Properties predicted by machine learning for materials that may not exist (not first-principles results):

cubic HfO2(110) deposited on InSb(100) | ML-r²SCAN+rVV10 (remark: this method failed a lab check) | work of separation 0.75 J/m²